Machine-learning estimates, not calculations

formula & symmetry & case & theory & pair binding energy (Li$_\text{Hf}$′′′ + W$_\text{Hf}^{×}$ -> (Li$_\text{Hf}$-W$_\text{Hf}$)′′′, positive if bound) [eV] \\
\hline
monoclinic hafnium oxide & P2$_{1}$/c, monoclinic & defect pair of Li replacing Hf and W replacing Hf (Li$_\text{Hf}$–W$_\text{Hf}$) & surrogate HSE06 & 0.17 \\